Machine-learning estimates, not calculations

An interstitial Li atom complexed with an interstitial Cu atom in monoclinic HfO2 was studied in ML-estimated HSE06, where its E_bind (positive = bound) for (Cu_i-Li_i)⁰ formed from Cu_i⁻ + Li_i⁺ equals 0.67 eV.

Within ML-HSE06, Be incorporated on the Si sublattice complexed with B incorporated on the Si sublattice in zinc-blende SiC is found to have an E_bind (positive = bound) for (B_Si-Be_Si)³⁻ formed from B_Si⁻ + Be_Si²⁻ of -1.04 eV.

Ti on Hf's site next to interstitial Na in HfZrO4 (Pc) (an ordered alloy) was studied in ML-estimated HSE06, where its E_bind (positive = bound) for (Ti_Hf-Na_i)⁰ formed from Ti_Hf⁻ + Na_i⁺ equals 0.62 eV.

Within estimated HSE06, a vacant Ga site complexed with W incorporated on the Ga sublattice in monoclinic Ga2O3 is found to have an E_bind (positive = bound) for (W_Ga-Va_Ga)⁺ formed from W_Ga²⁺ + Va_Ga⁻ of 2.59 eV.